Estimated by a model fitted to DFT

cubic Ca(110)/cubic ZrRu(111) interface by surrogate r²SCAN+rVV10 → work of separation 2.67 J/m^2
triclinic HfZrO4(001) [baddeleyite (001)]/tetragonal KAlF4(001) interface by surrogate r²SCAN+rVV10 → work of separation 0.29 J/m^2
cubic LaH2(111)/scheelite-type CaZnF4(001) interface by surrogate r²SCAN+rVV10 (remark: this method failed a lab check: work of separation) → work of separation 0.94 J/m^2
I4/mcm Cr5B3(112) on P6/mmm NdGa2(10-11) by surrogate r²SCAN+rVV10 → work of separation 3.54 J/m^2
P-3m1 Sb2Te(0001) on P-3m1 La2O3(01-11) by surrogate r²SCAN+rVV10 (remark: this method failed a lab check: work of separation) → work of separation 0.37 J/m^2
Zr(0001) on a Ta-ended TaB2(0001) substrate by surrogate r²SCAN+rVV10 (remark: this method has passed no lab check, and failed one on pairs that react) → work of separation 4.78 J/m^2
Pnma PtGe(001) on P21/m HfSe3(101) by surrogate r²SCAN+rVV10 (remark: this method failed a lab check: work of separation) → work of separation 0.99 J/m^2
Pmmn CuTe(001) on P-31m Ta2N(10-10) by surrogate r²SCAN+rVV10 → work of separation 1.66 J/m^2
orthorhombic Pd3S(111)/tetragonal Mn2Au(001) interface by surrogate r²SCAN+rVV10 → work of separation 3.25 J/m^2
Fddd TiSi2(001) on P4/nmm PrOI(001) by surrogate r²SCAN+rVV10 (remark: this method failed a lab check: work of separation) → work of separation 0.33 J/m^2
Ca(001) on a Li-ended LiAlO2(101) substrate by surrogate r²SCAN+rVV10 (remark: this method failed a lab check: a work of adhesion's change between two substrates) → work of separation 0.71 J/m^2
tetragonal TiAl3(101)/A15 W(110) interface by surrogate r²SCAN+rVV10 → work of separation 5.29 J/m^2
Al(001) on a SnO(001) substrate by surrogate r²SCAN+rVV10 (remark: this method failed a lab check: a work of adhesion's change between two substrates) → work of separation 0.55 J/m^2
CuAu-type NbIr(101)/cubic Laves phase MgCu2(100) interface by surrogate r²SCAN+rVV10 → work of separation 3.31 J/m^2
I-42d CuInS2(101) on I4/mmm Sr2ZnN2(001) by surrogate r²SCAN+rVV10 → work of separation 0.59 J/m^2
TiN(001) on a Li2O(110) substrate by surrogate r²SCAN+rVV10 (remark: this method failed a lab check: a work of adhesion's change between two substrates) → work of separation 0.89 J/m^2
orthorhombic InPO4(011)/monoclinic AlGa3N4(010) [wurtzite (11-20)] interface by surrogate r²SCAN+rVV10 → work of separation 1.42 J/m^2
cubic MnS(100)/cubic MgTe2(100) interface by surrogate r²SCAN+rVV10 → work of separation 0.47 J/m^2
P63/mmc Ti3SiC2(0001) on P63/mmc Hf(0001) by surrogate r²SCAN+rVV10 → work of separation 5.21 J/m^2
Cmcm ZrGe2(010) on P-3m1 Ni2In3(0001) by surrogate r²SCAN+rVV10 → work of separation 2.21 J/m^2
orthorhombic Y4C5(010)/zircon-type YVO4(100) interface by surrogate r²SCAN+rVV10 (remark: this method failed a lab check: work of separation) → work of separation 2.26 J/m^2
rhombohedral KHoS2(10-14)/cubic InAs(110) interface by surrogate r²SCAN+rVV10 → work of separation 0.5 J/m^2
hexagonal GaN(11-20)/cubic Cu3VS4(110) interface by surrogate r²SCAN+rVV10 → work of separation 0.92 J/m^2
cubic Laves phase LuIr2(110)/MAX-phase V2GaC(10-10) interface by surrogate r²SCAN+rVV10 → work of separation 2.91 J/m^2